ML-r2SCAN+rVV10 predicts that Ag2SiGeTe4 in Fmm2 has a bulk elastic modulus of 40.2 GPa.